Learned estimates of DFT results for possibly hypothetical materials (not calculations):

- GeAsSe (space group Pnna, no. 52), I atom occupying a Se lattice site, in the growth that favours it most: ML-r2SCAN+rVV10 with HSE06 band edges (remark: further charges may be stable) ΔE_f(q = -1) with the Fermi energy at the VBM 3.6 eV
- ZrO₂ (space group P4₂/nmc, no. 137), C atom occupying an O lattice site, in the growth that favours it most: ML-r2SCAN with HSE06 band edges (remark: further charges may be stable) ΔE_f(q = -1) with the Fermi energy at the VBM 7.3 eV
- SnCd₂GeP₄ (space group I4̄, no. 82), Li atom occupying a Cd lattice site, in the growth that favours it most: ML-r2SCAN with HSE06 band edges (remark: further charges may be stable) ΔE_f(q = -1) with the Fermi energy at the VBM 1.1 eV
- Bi₂Te₃ (space group Fddd, no. 70), Bi vacancy, in the growth that favours it most: ML-r2SCAN+rVV10 with HSE06 band edges (remark: further charges may be stable) ΔE_f(q = -1) with the Fermi energy at the VBM 1.4 eV
- Sr₄P₂O (space group I4/mmm, no. 139), interstitial P, in the growth that favours it most: ML-r2SCAN+rVV10 with HSE06 band edges (remark: further charges may be stable) ΔE_f(q = -1) with the Fermi energy at the VBM 2.6 eV
- BeTe (space group P6₃mc, no. 186), Cu in an interstitial position, in the growth that favours it most: ML-r2SCAN with HSE06 band edges (remark: further charges may be stable) ΔE_f(q = -1) with the Fermi energy at the VBM 4.9 eV
- Al₂Ag₂Te₃S (space group C2, no. 5), N atom occupying a Te lattice site, in the growth that favours it most: ML-r2SCAN+rVV10 with HSE06 band edges (remark: further charges may be stable) ΔE_f(q = -1) with the Fermi energy at the VBM 3.5 eV
- Ti₃GeO₈ (space group C222, no. 21), Nb atom occupying a Ti lattice site, in the growth that favours it most: ML-r2SCAN with HSE06 band edges (remark: further charges may be stable) ΔE_f(q = -1) with the Fermi energy at the VBM 5.5 eV
- Mo₃Y₂O₁₂ (space group Pba2, no. 32), F atom occupying an O lattice site, in the growth that favours it most: ML-r2SCAN with HSE06 band edges (remark: further charges may be stable) ΔE_f(q = -1) with the Fermi energy at the VBM 7.2 eV
- Ti₂Ba₃O₇ (space group I4/mmm, no. 139), Ba vacancy, in the growth that favours it most: ML-r2SCAN with HSE06 band edges (remark: further charges may be stable) ΔE_f(q = -1) with the Fermi energy at the VBM 4.5 eV
- Ba2CaAl2In4P8 (space group P-1), La on Ba's site, in the growth that favours it most: ML-r2SCAN+rVV10 with HSE06 band edges (remark: further charges may be stable) ΔE_f(q = -1) with the Fermi energy at the VBM 3.0 eV
- Sn₂Be₂As₃P (space group C2, no. 5), Fe atom occupying a Sn lattice site, in the growth that favours it most: ML-r2SCAN with HSE06 band edges (remark: further charges may be stable) ΔE_f(q = -1) with the Fermi energy at the VBM 2.1 eV
- Sr₂Si (space group Pnma, no. 62), P atom occupying a Si lattice site, in the growth that favours it most: ML-r2SCAN with HSE06 band edges (remark: further charges may be stable) ΔE_f(q = -1) with the Fermi energy at the VBM 1.8 eV
- Mg2CdZn2Te5 (space group I-4m2), Fe on Mg's site, in the growth that favours it most: ML-r2SCAN+rVV10 with HSE06 band edges (remark: further charges may be stable) ΔE_f(q = -1) with the Fermi energy at the VBM 2.3 eV
- InP (space group F4̄3m, no. 216), Si atom occupying a P lattice site, in the growth that favours it most: ML-r2SCAN+rVV10 with HSE06 band edges (remark: further charges may be stable) ΔE_f(q = -1) with the Fermi energy at the VBM 1.8 eV
- CuBiSrS₃ (space group Cmcm, no. 63), Cu vacancy, in the growth that favours it most: ML-r2SCAN with HSE06 band edges (remark: further charges may be stable) ΔE_f(q = -1) with the Fermi energy at the VBM 1.0 eV